Estimated by a model fitted to DFT

Calculations on Be(0001) on TiSi-ended Ti5Si3(10−11) (Mn5Si3 structure) with ML-r²SCAN+rVV10 (remark: this method has passed no lab check, and failed one on pairs that react) yield an interfacial work of separation of 2.6 J/m2.
With ML-r²SCAN+rVV10, we obtain for Pm-3m K3AuO (100) on top of P2_1 HfZrO4 (001) [ferroelectric hafnia (100)] an interfacial work of separation of 0.68 J/m2.
With ML-r²SCAN+rVV10, we obtain for Pm-3m HoMg (110) on top of C2/c Cu6Sn5 (001) an interfacial work of separation of 2.59 J/m2.
Calculations on Cmmm Nb5B6 (010) on top of P4_2/mnm MoO2 (100) with ML-r²SCAN+rVV10 yield an interfacial work of separation of 3.3 J/m2.
Calculations on Imm2 Cu2GeTe3 (121) on top of P6_3/mmc Ti2AlC (0001) with ML-r²SCAN+rVV10 yield an interfacial work of separation of 3.24 J/m2.
Calculations on Fd-3m TiW (100) [bcc (100)] on top of Fm-3m Pb (100) with ML-r²SCAN+rVV10 yield an interfacial work of separation of 2.25 J/m2.
Calculations on Pm-3m YbIn(111) on Cmcm ZrSi(010) with ML-r²SCAN+rVV10 yield an interfacial work of separation of 1.99 J/m2.
Calculations on Fd-3m ZnCr2O4 (100) on top of I-4 Cu2ZnGeTe4 (001) with ML-r²SCAN+rVV10 yield an interfacial work of separation of 1.21 J/m2.